Surrogate-model predictions

F-43m ThNiSn(110) on Pnma SrSnO3(001) / ML-predicted r²SCAN+rVV10 / ideal work of separation 2.46 J/m^2
orthorhombic indium monosulfide (010) on top of trigonal tellurium(10-10) / ML-predicted r²SCAN+rVV10 / ideal work of separation 0.31 J/m^2